These calculated values have been blurred a little, so none is exact

Calculations on the C_O-Cu_i complex in alpha-quartz SiO2 with approximate HSE06 yield a ε(0/-1) referenced to the valence band edge of 4.76 eV.

With approximate HSE06, we obtain for B on Ga's site next to C on N's site in wurtzite GaN (P63mc) a transition level above valence band (0/-1) of 1.27 eV.

With approximate HSE06, we obtain for a complex of fluorine substituting for oxygen and a Sc_Hf substitution in HfO2 (Pca21) a transition level above valence band (0/-2) of 5.04 eV.

Calculations on substitutional Mo on the In site next to the Zn_In substitutional defect in c-In2O3 with approximate HSE06 (remark: at or just beyond a band edge in HSE06) yield a ε(+1/0) − E_V of 3.19 eV.

With approximate HSE06, we obtain for a complex of the Si monovacancy and Ga on the Si sublattice at nearest-neighbour separation in 4H-SiC (remark: Ga_Si–v_Si(-1) can rearrange into a lower defect; Ga_Si–v_Si can rearrange into a lower defect) a location of ε(-1/-2) above the valence band edge of 2.04 eV.

With approximate HSE06, we obtain for the nearest-neighbour pair of a single N vacancy and the O_N substitutional defect in wurtzite AlN (P63mc) a thermodynamic -1/-2 level above the valence band of 4.78 eV.

With approximate HSE06, we obtain for the nearest-neighbour pair of a vacant O site and Sc on the Hf sublattice in Hf0.5Zr0.5O2 in hafnia's polar orthorhombic form, with Hf and Zr in alternate (001) planes a transition level above valence band (-1/-2) of 5.09 eV.

With approximate HSE06, we obtain for a N_O substitution beside Hf at an Y site in bixbyite Y2O3 (remark: at or just beyond a band edge in HSE06) a (-1/-2) level measured from the valence band maximum of 6.11 eV.

Calculations on an oxygen atom occupying an arsenic site next to silicon at a gallium site in zinc-blende GaAs (F-43m) with approximate HSE06 yield a +2/0 level relative to the VBM of 0.8 eV.

Calculations on Ge on La's site next to interstitial O in hexagonal La2O3 (P-3m1) with approximate HSE06 (remark: the host may rearrange around Ge_La–O_i(-3)) yield a position of the -1/-3 level above the VBM of 3.92 eV.

Calculations on the first-neighbour pair formed by O at an interstitial site and one Al atom in place of a host Ga atom in β-Ga2O3 with approximate HSE06 yield a transition level above valence band (+1/0) of 1.55 eV.

Calculations on the F_S-W_Mo complex in 2H-MoS2 with approximate HSE06 yield a 0/-1 charge-state transition energy above the VBM of 1.36 eV.